{"compound": "a-Ta₀.₇₇Bi₀.₂₃Ox", "method": "ML-r2SCAN meta-GGA", "remark": "a learned potential made the glass", "static dielectric constant": 21.9}
{"compound": "amorphous Ga49Sn42Zn9 oxide", "method": "ML-r2SCAN meta-GGA", "remark": "a learned potential made the glass", "static dielectric constant": 13.3}
{"compound": "amorphous silicon zinc oxynitride (Si₀.₇₈Zn₀.₂₂O₀.₂₂₇N₁.₀₃₅)", "method": "ML-r2SCAN meta-GGA", "remark": "a learned potential made the glass", "static dielectric constant": 9.2}
{"compound": "amorphous Si0.759C0.241:H (21 at.% H, 1.839 g/cc)", "method": "ML-r2SCAN meta-GGA", "remark": "a learned potential made the glass", "static dielectric constant": 10.9}
{"compound": "a-Al₀.₆₃B₀.₁₈Si₀.₁₅Zn₀.₀₄O₁.₅₆", "method": "ML-r2SCAN meta-GGA", "remark": "a learned potential made the glass", "static dielectric constant": 6.95}
{"compound": "a-N₀.₄₂Hf₀.₂₉O₀.₂₉ (2.407 g/cm3)", "method": "ML-r2SCAN meta-GGA", "remark": "a learned potential made the glass", "static dielectric constant": 22.6}
{"compound": "a-In₀.₆₆Ti₀.₁₉Te₀.₁₅O₁.₆₇", "method": "ML-r2SCAN meta-GGA", "remark": "a learned potential made the glass", "static dielectric constant": 18.8}
{"compound": "a-Ga₀.₉₅Hf₀.₀₅Ox", "method": "ML-r2SCAN meta-GGA", "remark": "a learned potential made the glass", "static dielectric constant": 11.6}
{"compound": "a-Hf₀.₆₁Al₀.₂₂B₀.₁₇O₁.₈", "method": "ML-r2SCAN meta-GGA", "remark": "a learned potential made the glass", "static dielectric constant": 14.3}
{"compound": "amorphous Si40Y40Zr20 oxynitride with 49% N", "method": "ML-r2SCAN meta-GGA", "remark": "a learned potential made the glass", "static dielectric constant": 17.1}
{"compound": "amorphous Co52K28Si15Sr5 oxide", "method": "ML-r2SCAN meta-GGA", "remark": "a learned potential made the glass", "static dielectric constant": 9.1}
{"compound": "amorphous phosphorus oxynitride (PO₁.₉₇₇N₀.₃₄₉)", "method": "ML-r2SCAN meta-GGA", "remark": "a learned potential made the glass", "static dielectric constant": 5.20}
{"compound": "a-Pb₀.₅₅Te₀.₂₃Bi₀.₂₂O₁.₃₄", "method": "ML-r2SCAN meta-GGA", "remark": "a learned potential made the glass", "static dielectric constant": 19.9}
{"compound": "a-Ge0.42Al0.32La0.26Ox", "method": "ML-r2SCAN meta-GGA", "remark": "a learned potential made the glass", "static dielectric constant": 12.2}
{"compound": "amorphous As29Te39Se32", "method": "ML-r2SCAN meta-GGA", "remark": "a learned potential made the glass", "static dielectric constant": 19.8}
{"compound": "amorphous Hf62Y29Sr9 oxide", "method": "ML-r2SCAN meta-GGA", "remark": "a learned potential made the glass", "static dielectric constant": 18.4}
{"compound": "a-Zr₀.₈₈Al₀.₁₂Ox", "method": "ML-r2SCAN meta-GGA", "remark": "a learned potential made the glass", "static dielectric constant": 22.3}
{"compound": "a-Si₀.₈₂Fe₀.₁₄H₀.₀₄ (2.123 g/cm3)", "method": "ML-r2SCAN meta-GGA", "remark": "a learned potential made the glass", "static dielectric constant": 17.4}
{"compound": "amorphous silicon boron lanthanum oxynitride (Si₀.₅₆B₀.₃La₀.₁₄O₁.₂₂₉N₀.₃₆₇)", "method": "ML-r2SCAN meta-GGA", "remark": "a learned potential made the glass", "static dielectric constant": 7.34}
{"compound": "a-Ti₀.₅₄Al₀.₃₈Nb₀.₀₈O₁.₈₅", "method": "ML-r2SCAN meta-GGA", "remark": "a learned potential made the glass", "static dielectric constant": 20.0}
{"compound": "a-Se₀.₄Si₀.₃₆As₀.₁₇Ge₀.₀₇", "method": "ML-r2SCAN meta-GGA", "remark": "a learned potential made the glass", "static dielectric constant": 9.4}
{"compound": "a-SnInZnOx (Sn:In:Zn = 44:41:15)", "method": "ML-r2SCAN meta-GGA", "remark": "a learned potential made the glass", "static dielectric constant": 15.4}
{"compound": "a-Si₀.₄₂Hf₀.₃Ti₀.₂₈Ox", "method": "ML-r2SCAN meta-GGA", "remark": "a learned potential made the glass", "static dielectric constant": 10.9}
{"compound": "amorphous Si88Nb8Ge4 oxide", "method": "ML-r2SCAN meta-GGA", "remark": "a learned potential made the glass", "static dielectric constant": 4.26}
{"compound": "a-Si₀.₅₄Y₀.₂₃B₀.₁₆Ti₀.₀₇O₁.₈₁", "method": "ML-r2SCAN meta-GGA", "remark": "a learned potential made the glass", "static dielectric constant": 7.44}
{"compound": "amorphous Ti71La29 oxide", "method": "ML-r2SCAN meta-GGA", "remark": "a learned potential made the glass", "static dielectric constant": 28.2}
{"compound": "a-In₀.₅Y₀.₅Ox", "method": "ML-r2SCAN meta-GGA", "remark": "a learned potential made the glass", "static dielectric constant": 17.4}
{"compound": "amorphous Hf61Al23Si16 oxynitride with 11% N", "method": "ML-r2SCAN meta-GGA", "remark": "a learned potential made the glass", "static dielectric constant": 14.7}
{"compound": "a-As₀.₄₁Se₀.₃₇Sc₀.₂₂", "method": "ML-r2SCAN meta-GGA", "remark": "a learned potential made the glass", "static dielectric constant": 17.2}
{"compound": "a-B₀.₅₇W₀.₃₃Ba₀.₁O₁.₉₅", "method": "ML-r2SCAN meta-GGA", "remark": "a learned potential made the glass", "static dielectric constant": 7.13}
{"compound": "a-Y₀.₄₇Hf₀.₃₄Si₀.₁₉O₁.₇₇", "method": "ML-r2SCAN meta-GGA", "remark": "a learned potential made the glass", "static dielectric constant": 15.8}
{"compound": "amorphous hafnium aluminum zirconium oxynitride (Hf₀.₅₇Al₀.₂₆Zr₀.₁₇O₀.₈₅₈N₀.₆₇₄)", "method": "ML-r2SCAN meta-GGA", "remark": "a learned potential made the glass", "static dielectric constant": 21.5}